Estimates for ideal, clean interfaces

Within ML-predicted r2SCAN+rVV10, Pmmn RuB2(100) on Fm-3m Ar(111) (remark: this method failed a lab check: work of separation) is found to have an interfacial work of separation of 0.21 J m⁻².

a film of iridium(110) on fcc cobalt(111) was studied in ML-predicted r2SCAN+rVV10, where its interfacial work of separation equals 5.05 J m⁻².